A fitted model's guesses for possibly hypothetical materials (not first-principles results):

Li on Sr's site in Sr2CuGaO3S in P4/nmm was studied in ML-r2SCAN with HSE06 band edges (remark: further charges may be stable), where its (0/1-) defect level above the top of the valence band equals 0.1 eV.

N on the Se site (NSe) in Ag2Al2Se3S in C2, no. 5 was studied in ML-r2SCAN with HSE06 band edges (remark: further charges may be stable), where its (0/1-) defect level above the top of the valence band equals 0.4 eV.

C on the O site (CO) in Ca4P6O19 in P-1, no. 2 was studied in ML-r2SCAN with HSE06 band edges (remark: further charges may be stable), where its (0/1-) defect level above the top of the valence band equals 3.0 eV.

Mg on In's site in In(NH3)F3 in P21/m was studied in ML-hybrid DFT (HSE06) (remark: further charges may be stable), where its (0/1-) defect level above the top of the valence band equals 1.5 eV.

Ga on P's site in CdP2 in Pna21 was studied in ML-hybrid DFT (HSE06) (remark: further charges may be stable), where its (0/1-) defect level above the top of the valence band equals 1.0 eV.

Within ML-r2SCAN with HSE06 band edges, Ti on the Nb site (TiNb) in diniobium pentoxide in C2/c, no. 15 (remark: further charges may be stable) is found to have a (0/1-) defect level above the top of the valence band of 1.0 eV.

A H interstitial (H_{i}) in apatite-type strontium vanadate fluoride was studied in ML-hybrid DFT (HSE06) (remark: further charges may be stable), where its (0/1-) defect level above the top of the valence band equals 4.8 eV.

Within ML-r2SCAN with HSE06 band edges, N on the O site (NO) in TiSnO4 in I41md, no. 109 (remark: further charges may be stable) is found to have a (0/1-) defect level above the top of the valence band of 1.6 eV.

A N-on-Al antisite (NAl) in Ga3AlN4 in Pm, no. 6 was studied in ML-r2SCAN with HSE06 band edges (remark: further charges may be stable), where its (0/1-) defect level above the top of the valence band equals 2.3 eV.

Within ML-DD-RSH-CAM, Fe on Ce's site in LiSr4CeCd4P7 in R3m (remark: further charges may be stable) is found to have a (0/1-) defect level above the top of the valence band of 0.3 eV.

N on the O site (NO) in Lu2WO6 in P212121, no. 19 was studied in ML-r2SCAN with HSE06 band edges (remark: further charges may be stable), where its (0/1-) defect level above the top of the valence band equals 2.1 eV.

Within ML-hybrid DFT (HSE06), Li on the Cd site (LiCd) in cadmium(II) telluride in P6422, no. 181 (remark: further charges may be stable) is found to have a (0/1-) defect level above the top of the valence band of 0.0 eV.

Within ML-hybrid DFT (HSE06), the N vacancy (VN) in ZnMoN2 in P63/mmc, no. 194 (remark: further charges may be stable) is found to have a (0/1-) defect level above the top of the valence band of 0.4 eV.

Within ML-DD-RSH-CAM, O vacancy in CaCO3 in R-3c (remark: further charges may be stable) is found to have a (0/1-) defect level above the top of the valence band of 8.2 eV.

A Li-on-Cd antisite (LiCd) in Li2CdGeO4 in I-42m, no. 121 was studied in ML-hybrid DFT (HSE06) (remark: further charges may be stable), where its (0/1-) defect level above the top of the valence band equals 0.9 eV.

Within ML-DD-RSH-CAM, N on the Se site (NSe) in BeSe2 in P43212, no. 96 (remark: further charges may be stable) is found to have a (0/1-) defect level above the top of the valence band of 0.4 eV.

Se on the F site (SeF) in podlesnoite (BaCa2(CO3)2F2) was studied in ML-hybrid DFT (HSE06) (remark: further charges may be stable), where its (0/1-) defect level above the top of the valence band equals 3.1 eV.

Within ML-hybrid DFT (HSE06), C on the O site (CO) in magnesium metagermanate in C2/c, no. 15 (remark: further charges may be stable) is found to have a (0/1-) defect level above the top of the valence band of 3.1 eV.

N on O's site in Sn7GeO16 in Immm was studied in ML-r2SCAN with HSE06 band edges (remark: further charges may be stable), where its (0/1-) defect level above the top of the valence band equals 2.4 eV.

Within ML-hybrid DFT (HSE06), C on the N site (CN) in rocksalt aluminium nitride (remark: further charges may be stable) is found to have a (0/1-) defect level above the top of the valence band of 0.8 eV.

N on the S site (NS) in Cd5TeS4 in I-4m2, no. 119 was studied in ML-r2SCAN+rVV10 with HSE06 band edges (remark: further charges may be stable), where its (0/1-) defect level above the top of the valence band equals 0.1 eV.

V on Hg's site in Hg3V2O6 in P21/c was studied in ML-hybrid DFT (HSE06) (remark: further charges may be stable), where its (0/1-) defect level above the top of the valence band equals 2.0 eV.

Within ML-r2SCAN with HSE06 band edges, interstitial Ge in Ca2Ge in Pnma (remark: further charges may be stable) is found to have a (0/1-) defect level above the top of the valence band of 0.4 eV.

Li on the Zn site (LiZn) in ZnTaO3Cl in P-1, no. 2 was studied in ML-DD-RSH-CAM (remark: further charges may be stable), where its (0/1-) defect level above the top of the valence band equals 2.1 eV.